Estimated by a model fitted to DFT

Within surrogate hybrid DFT (HSE06), the vacancy–Hf complex (Va_{O}–Hfᵢ) in monoclinic hafnium oxide (P2₁/c) (remark: shallow levels aren't counted) is found to have a (4+/3+) charge transition level above the VBM of 3.27 eV.